formula; symmetry; theory; bulk modulus [GPa]
Mg5Sc12ZnCo5Pt; P4/mmm; ML-r²SCAN; 69
Ca6FeIn2; I4/mmm; ML-r²SCAN; 28.3
Y2MoCoSi2C; Cm; ML-r²SCAN; 133
RbZn2Mo2ReO12; C2/c; ML-r²SCAN; 34.8
BeScAlCO6; P1; ML-r²SCAN; 182
BaHf2H3; Pm; ML-GGA-PBEsol; 70
YHf8Ga3; P4/mmm; ML-r²SCAN; 104
B21H25NO6; P1; ML-r2SCAN+rVV10; 12.3